{"compound": "TiCo7As2", "space_group": "I4/mmm", "method": "ML-r²SCAN", "interband ε2 (0.75 eV)": 43.9}
{"compound": "SrAcN4", "space_group": "C2", "method": "ML-r²SCAN", "interband ε2 (0.75 eV)": 8.5}
{"compound": "AuIrSr₂N", "space_group": "P4/mmm, No. 123", "method": "ML-r²SCAN", "interband ε2 (0.75 eV)": 9.5}
{"compound": "Rh₅TaTi₂", "space_group": "Pbam, No. 55", "method": "ML-r²SCAN", "interband ε2 (0.75 eV)": 51}
{"compound": "Al₅Ta₁₉SiGe₃", "space_group": "Pm3̄, No. 200", "method": "ML-r²SCAN", "interband ε2 (0.75 eV)": 40.2}
{"compound": "RhSnCu₂Ta₂Zr", "space_group": "P1̄, No. 2", "method": "ML-r²SCAN", "interband ε2 (0.75 eV)": 42.6}
{"compound": "Sr4Hf2ZrNi3Sn8", "space_group": "Cm", "method": "ML-r²SCAN", "interband ε2 (0.75 eV)": 29.4}
{"compound": "MnCoSiGa", "space_group": "F4̄3m, No. 216", "method": "ML-r²SCAN", "interband ε2 (0.75 eV)": 20.3}
{"compound": "V₂La₃Si₃", "space_group": "Cmcm, No. 63", "method": "ML-r²SCAN", "interband ε2 (0.75 eV)": 28.9}
{"compound": "Ga₂LaCa₂", "space_group": "Immm, No. 71", "method": "ML-r²SCAN", "interband ε2 (0.75 eV)": 33.4}
{"compound": "Pt₄Ba", "space_group": "I4/mmm, No. 139", "method": "ML-r²SCAN", "interband ε2 (0.75 eV)": 40.7}
{"compound": "Mg4Pt2OSi", "space_group": "P-6m2", "method": "ML-r²SCAN", "interband ε2 (0.75 eV)": 13.0}
{"compound": "La3Fe4Sn4", "space_group": "I-43m", "method": "ML-r²SCAN", "interband ε2 (0.75 eV)": 34.8}
{"compound": "Bi₆GaIn₁₃Al", "space_group": "P4̄2m, No. 111", "method": "ML-r²SCAN+rVV10", "interband ε2 (0.75 eV)": 98}
{"compound": "AlRu₄Ta₃", "space_group": "P6̄2m, No. 189", "method": "ML-r²SCAN", "interband ε2 (0.75 eV)": 28.1}
{"compound": "Cu3As", "space_group": "P-421m", "method": "ML-r²SCAN", "interband ε2 (0.75 eV)": 34.0}